Q: What does ML-RPBE give for the (010) surface of CoRhBi3 (Cmmm)?
A: The adsorption energy of O by RPBE is 1.59 eV.

Q: What does ML-RPBE give for the (3 3 1) facet of cubic BiAl₄As₃ (P4̄3m, #215)?
A: The adsorption energy of Cl by RPBE is -1.11 eV.

Task: estimate the ML-RPBE result for the (1 0 4) facet of tetragonal AgMo₆C (P4/nmm, #129).
Answer: adsorption energy of N by RPBE -1.57 eV

Q: What does ML-RPBE give for the (2 2 1) facet of cubic Pt₃Ni (Pm3̄m, #221)?
A: The adsorption energy of H by RPBE is -0.34 eV.

Task: estimate the ML-r2SCAN meta-GGA result for the (112̄1) facet of hexagonal Mo₂Nb₃Ge₃ (P6₃/mcm, #193).
Answer: adsorption energy of O by r2SCAN -2.11 eV

Q: What does an ML model of the study of adsorption in HSE06 (starting from r²SCAN's structures) give for the (0001) facet of rhombohedral CuGeO₃ (R3̄, #148)?
A: The adsorption energy of NH3 by HSE06 is -0.98 eV.

Task: estimate the ML-RPBE result for the (1 0 1) facet of orthorhombic Pd₂Hf (Immm, #71).
Answer: adsorption energy of OH by RPBE -1.31 eV

Q: What does ML-RPBE give for the (1 3 2) facet of orthorhombic Ni₄CaBaSb₄ (Imm2, #44)?
A: The adsorption energy of Cl by RPBE is -1.53 eV.

Task: estimate the ML-RPBE result for the (101̄0) facet of hexagonal Y₃Si (P6₃/mmc, #194).
Answer: adsorption energy of O by RPBE -3.44 eV

Task: estimate the ML-r2SCAN meta-GGA result for the (213̄1) facet of rhombohedral Zr₂GeTe (R3m, #160).
Answer: adsorption energy of C by r2SCAN 2.01 eV

Task: estimate the ML-r2SCAN meta-GGA result for the (101̄2) facet of trigonal Mn₂CaHg₃O₈ (P3̄m1, #164).
Answer: adsorption energy of Cl by r2SCAN 0.23 eV

Q: What does ML-r2SCAN meta-GGA give for the (0001) facet of trigonal TiZr₃Mg₂C₂ (P3m1, #156)?
A: The adsorption energy of H by r2SCAN is -1.48 eV.

Q: What does ML-r2SCAN meta-GGA give for the (0 0 1) facet of monoclinic Ti₄Pa₃Si₄SbO₂₆ (P2/m, #10)?
A: The adsorption energy of O by r2SCAN is 3.38 eV.

Q: What does ML-r2SCAN meta-GGA give for the (0 1 0) facet of orthorhombic Co₃SiC (Cmcm, #63)?
A: The adsorption energy of H by r2SCAN is -0.37 eV.

Q: What does an ML model of the study of adsorption in HSE06+D4 (starting from r²SCAN's structures) give for the (100) surface of Zn2SbN3 (Imm2)?
A: The adsorption energy of Cl by HSE06+D4 is -0.30 eV.

Task: estimate the ML-RPBE result for the (1 0 0) facet of monoclinic Ca₃Te₂S (C2/c, #15).
Answer: adsorption energy of CH3 by RPBE 1.94 eV